ML estimates for materials that may not exist (not simulated directly):

When hexagonal CaGa9Mn2 (space group #191) is calculated with ML-r2SCAN, the imaginary dielectric function ε_2 (interband only) at 3 eV is 20.7.
When tetragonal NbNi6Zn (space group #123) is calculated with ML-r2SCAN, the imaginary dielectric function ε_2 (interband only) at 3 eV is 17.2.